ML-r2SCAN+rVV10 with HSE06 band edges gives monolayer HfSe2 on ZrN(100) (remark: this method failed a lab check) an n-type Schottky barrier of 0.13 eV.